Estimates for ideal, clean interfaces

1. PbBr₂(001) with a Mg(0001) overlayer: surrogate r²SCAN+rVV10 (remark: this method failed a lab check: work of separation) work of separation W_sep 0.35 J/m²
2. C2/m TaSb2(10-1) on I4/m Ti4O5(101): surrogate r²SCAN+rVV10 work of separation W_sep 2.03 J/m²